Estimates, from a fitted model

# ML-estimated mean atomic volume [Å³]; ML-estimated modulus of compression [GPa]
strontium thulium iridium oxide Sr<sub>2</sub>TmIrO<sub>6</sub> 13.48 159
palladium gallium selenide Pd<sub>3</sub>Ga<sub>2</sub>Se<sub>2</sub> 17.81 87
Yb<sub>2</sub>P<sub>7</sub>I 21.8 44.4
praseodymium molybdenum oxide Pr<sub>4</sub>Mo<sub>3</sub>O<sub>4</sub> 17.38 116
rubidium strontium praseodymium oxide Rb<sub>4</sub>Sr<sub>2</sub>PrO<sub>8</sub> 19.06 53
ScBAg3 15.63 113
EuSr<sub>3</sub>BO<sub>6</sub> 14.47 97
Na<sub>8</sub>EuAl<sub>3</sub>Pb<sub>4</sub>O<sub>16</sub> 13.13 84
copper indium iron oxide Cu<sub>4</sub>InFeO<sub>7</sub> 11.38 148
cubic AsSeTa (P2<sub>1</sub>3, no. 198) 18.96 128
potassium barium ruthenium oxide KBa<sub>3</sub>Ru<sub>2</sub>O<sub>9</sub> 15.53 75
DyZr3Fe2O6 12.52 160
BaLi3H2SO5F5 11.65 37.7
Cs<sub>8</sub>Yb<sub>6</sub>Fe<sub>4</sub>S<sub>3</sub>O<sub>16</sub> 20.7 50.0
Ca<sub>2</sub>AsI<sub>0.25</sub>F<sub>0.75</sub> 23.8 46.3
monoclinic Sr<sub>2</sub>Nb<sub>3</sub>HO<sub>9</sub> (P2<sub>1</sub>/m, no. 11) 12.63 143